junction between Si0.59375Ge0.375Sn0.03125 and Si1−xGex (x = 0.84375), (001) orientation, at the in-plane lattice constant of Si0.5Ge0.5 by ML-HSE06 with spin–orbit coupling (remark: this method failed a lab check) → conduction band offset (Si0.15625Ge0.84375 relative to Si0.59375Ge0.375Sn0.03125) 0.24 eV
AlAs0.25Sb0.75/InAs on GaSb(110) by ML-HSE06 with spin–orbit coupling (remark: this method failed a lab check) → conduction band offset (InAs relative to AlAs0.25Sb0.75) -1.35 eV
junction between InxGa1−xAs (x = 0.6875) and InxGa1−xAs (x = 0.9375), (001) orientation, at the in-plane lattice constant of InAs by ML-HSE06 with spin–orbit coupling (remark: this method failed a lab check) → conduction band offset (In0.9375Ga0.0625As relative to In0.6875Ga0.3125As) -0.02 eV
Al0.375Ga0.625N/In0.25Al0.3125Ga0.4375N on GaN(0001) by ML-HSE06 with spin–orbit coupling (remark: this method failed a lab check) → conduction band offset (In0.25Al0.3125Ga0.4375N relative to Al0.375Ga0.625N) -0.74 eV